Surrogate-model predictions

I4/mcm copper dialuminide (101) on an I4/mcm dicobalt boride (101) substrate by ML-estimated r²SCAN+rVV10 → W$_{sep}$ 3.81 J m⁻²
Pm$\bar{3}$m LaPd$_{3}$(111) on a P6$_{3}$/mmc Pt$_{2}$B(0001) substrate by ML-estimated r²SCAN+rVV10 → W$_{sep}$ 3.42 J m⁻²
P4/nmm ZrSiS(001) on P4/mmm CuAu(110) by ML-estimated r²SCAN+rVV10 → W$_{sep}$ 1.01 J m⁻²
P6$_{3}$/mcm pentatitanium trisilicide (10$\bar{1}$0) on a P6$_{3}$mc cadmium sulfide (11$\bar{2}$0) substrate by ML-estimated r²SCAN+rVV10 (remark: this method failed a lab check: work of separation) → W$_{sep}$ 2.33 J m⁻²